These calculated values have been blurred a little, so none is exact

Crystal; Symmetry; Case; Theory; Remark; Result
ordered In0.5Ga0.5As; P-4m2; interstitial nickel diffusion, ordered zinc-blende, net charge 0; approximate r2SCAN; -; E_mig for 3D diffusion 0.62 eV
tetragonal SrTiO3; I4/mcm; F on O's site next to a vacancy of Ti; approximate HSE06; "sensitive to the host's soft mode; the perfect host can distort, which the reference lacks; the host may rearrange around F_O–v_Ti(+1); F_O–v_Ti can rearrange into a lower defect"; (+1/−3) CTL above the VBM 1.29 eV
ZB GaAs; -; Si_{As}-Ga_{As} associate; approximate HSE06; -; pairing energy for neutral defects (positive if bound) 0.44 eV
diamond cubic Si; Fd-3m; B on Si's site next to C on Si's site; approximate HSE06; -; pairing energy for B_{Si}^-1 + C_{Si}^0 -> (B_{Si}-C_{Si})^-1 (positive if bound) -0.67 eV
HfO2; Pca21; Ti_{Hf}-N_{O} associate; approximate HSE06; -; pairing energy for Fermi energy at mid-gap (positive if bound) 0.25 eV
rock salt MgO; -; Na_{Mg}-Li_{Mg} associate; approximate HSE06; -; (0/−1) CTL below the CBM 5.45 eV
ZrSiO4; I41/amd; H_{i}-P_{Si} associate; approximate HSE06; -; pairing energy for Fermi energy at the valence band edge (positive if bound) -0.65 eV
β-Ga2O3; -; Fe_{Ga}-C_{O} associate; approximate HSE06; -; pairing energy for C_{O}^+1 + Fe_{Ga}^0 -> (C_{O}-Fe_{Ga})^+1 (positive if bound) 0.82 eV
hexagonal La2O3; P-3m1; N on O's site next to a vacancy of O; approximate HSE06; a level of N_O–v_O may be missing; (−2/−3) CTL above the VBM 5.57 eV
InP; F-43m; Ni migration by the interstitial mechanism, zinc-blende, charge 0; approximate HSE06; -; E_mig for 3D diffusion 0.31 eV
cubic BAs; -; Si_{B}-Si_{B} associate; approximate HSE06; -; pairing energy for neutral defects (positive if bound) 0.41 eV
BN; P63/mmc; migration of the O_{N}–V_{N} pair, hexagonal, doubly positive; approximate HSE06; "The guest and the vacancy have formal charges of one sign, so they may repel, and be kept together only by the definition; At the highest saddle the closed shell isn't the lowest electronic state"; migration energy in the (0 0 1) plane 5.95 eV
ZnO; P63mc; S migration by the vacancy mechanism, wurtzite, on O's site, paired with a vacancy of O, charge +2; approximate HSE06; -; migration energy in the (0 0 1) plane 1.42 eV
Au; Fm-3m; migration of the Ga_{Au}–V_{Au} pair, fcc; approximate r2SCAN; -; E_mig for 3D diffusion 0.33 eV
α-Al2O3; R-3c; Ge_{Al}-Ga_{Al} associate; approximate HSE06; -; pairing energy for Ga_{Al}^0 + Ge_{Al}^+1 -> (Ga_{Al}-Ge_{Al})^+1 (positive if bound) -0.32 eV
GeO2; P42/mnm; interstitial silver diffusion, rutile, singly positive; approximate HSE06; -; barrier to migration in the [0 0 1] direction 0.29 eV